Predictions of a model fitted to DFT for materials that may not exist:

According to ML-r2SCAN+rVV10, Be5C4Se (I-4m2, No. 119) has a modulus of elasticity in shear of 130 GPa.
At the ML-DFT (r2SCAN) level, YAc5Sb6 (C2/m, No. 12) shows a modulus of elasticity in shear of 32 GPa.
According to ML-r2SCAN+rVV10, Bi4InLa2 (P-4m2, No. 115) has a modulus of elasticity in shear of 25 GPa.
At the ML-DFT (r2SCAN) level, NaSi2As3 (P42/nmc) shows a modulus of elasticity in shear of 18 GPa.
According to ML-DFT (r2SCAN), Re8TaZrSiGe (Cmmm, No. 65) has a modulus of elasticity in shear of 119 GPa.
At the ML-DFT (r2SCAN) level, PdTcSc2 (P6_3/mmc, No. 194) shows a modulus of elasticity in shear of 42 GPa.
According to ML-DFT (r2SCAN), ZnTl4HfAs6O24 (Imm2, No. 44) has a modulus of elasticity in shear of 38 GPa.
According to ML-DFT (r2SCAN), Al2Sr3P4 (Pnnm, No. 58) has a modulus of elasticity in shear of 34 GPa.
At the ML-DFT (r2SCAN) level, Zr4RhCo (I422) shows a modulus of elasticity in shear of 24 GPa.
At the ML-DFT (PBEsol) level, Mn5Ni3 (Cmmm, No. 65) shows a modulus of elasticity in shear of 112 GPa.
According to ML-DFT (r2SCAN), In4Tl2Sc3N9 (P-3m1, No. 164) has a modulus of elasticity in shear of 58 GPa.
At the ML-r2SCAN+rVV10 level, SnGeTe2 (Cm, No. 8) shows a modulus of elasticity in shear of 24 GPa.
According to ML-DFT (r2SCAN), Pd4Os3Nb3Ta2 (R3m, No. 160) has a modulus of elasticity in shear of 80 GPa.
According to ML-DFT (r2SCAN), Sr8Si4TeSe5S10 (P1, No. 1) has a modulus of elasticity in shear of 20 GPa.
At the ML-DFT (r2SCAN) level, Pt2In2MgCaBa4 (C2/m, No. 12) shows a modulus of elasticity in shear of 11 GPa.
At the ML-DFT (r2SCAN) level, Ga2AuRu (P2_1/m, No. 11) shows a modulus of elasticity in shear of 49 GPa.
According to ML-DFT (r2SCAN), GeSe (P2_1/m, No. 11) has a modulus of elasticity in shear of 16 GPa.
According to ML-DFT (r2SCAN), GaZr2 (F4_132, No. 210) has a modulus of elasticity in shear of 54 GPa.
At the ML-DFT (r2SCAN) level, Cr2SmLaO8 (I-4m2, No. 119) shows a modulus of elasticity in shear of 38 GPa.
According to ML-DFT (r2SCAN), Ir3VTi2 (P-3m1, No. 164) has a modulus of elasticity in shear of 100 GPa.
At the ML-DFT (r2SCAN) level, Nb3MgO8 (R3, No. 146) shows a modulus of elasticity in shear of 67 GPa.
According to ML-DFT (r2SCAN), CrTl2O3 (P-3m1) has a modulus of elasticity in shear of 23 GPa.
At the ML-r2SCAN+rVV10 level, PdCrSe3 (P-31m) shows a modulus of elasticity in shear of 25 GPa.
At the ML-r2SCAN+U level, Zn5Ni24VO30 (C2/m) shows a modulus of elasticity in shear of 101 GPa.